Estimated by a model fitted to DFT

In(110) on top of BaZrN2(001) by ML-r2SCAN+rVV10 (remark: this method failed a lab check: work of separation) -> work of separation 0.8 J/m²